Compound, Theory, Remark, Work per unit area to separate the interface into two free surfaces [J m⁻²]
cubic Laves phase ScNi2(100)/monoclinic ZrSe3(001) interface, ML-r2SCAN+rVV10, this method failed a lab check, 2.55
"L12 Ni3Si(100)/tetragonal TaP(001) interface, lattice match 3", ML-r2SCAN+rVV10, this method failed a lab check, 5.63
tetragonal RbAlF4(001)/cubic TiN(100) interface, ML-r2SCAN+rVV10, this method failed a lab check, 0.25
hexagonal Pt2B(0001)/hexagonal BaAgSb(0001) interface, ML-r2SCAN+rVV10, this method failed a lab check, 1.18
rhombohedral Pd20Te7(10-11)/chalcopyrite CuBS2(103) interface, ML-r2SCAN+rVV10, this method failed a lab check, 1.34
monoclinic Ir4Si5(001)/cubic SrTiO3(110) interface, ML-r2SCAN+rVV10, this method failed a lab check, 1.93
tetragonal Nb3B2(100)/ScAl(010) (Cmcm) interface, ML-r2SCAN+rVV10, this method failed a lab check, 3.45
trigonal Nd2O2Se(0001)/orthorhombic AlInN2(100) [wurtzite (11-20)] interface, ML-r2SCAN+rVV10, this method failed a lab check, 1.97
F-43m GaSb(110) on P63/mmc Mg(10-10), ML-r2SCAN+rVV10, this method failed a lab check, 1.09
hexagonal PdTe(10-11)/tetragonal PtS(110) interface, ML-r2SCAN+rVV10, this method failed a lab check, 1.23
rhombohedral Al2O3(01-12)/orthorhombic BaTiO3(100) interface, ML-r2SCAN+rVV10, this method failed a lab check, 2.24
"Pnnm RuP2(101) on P-3m1 La2O2S(01-11), fit 2", ML-r2SCAN+rVV10, this method failed a lab check, 1.10
cubic Nb3Al2C(110)/tetragonal CuInSe2(110) interface, ML-r2SCAN+rVV10, this method failed a lab check, 1.98
6H SiC(0001)B on F-43m InAs(110), ML-r2SCAN+rVV10, this method failed a lab check, 1.97
"cubic BAs(100)/cubic Si(100) interface, lattice match 3", ML-r2SCAN+rVV10, this method failed a lab check, 2.41
"fcc Pd(111)/hexagonal Cd(0001) interface, lattice match 2", ML-r2SCAN+rVV10, this method failed a lab check, 2.77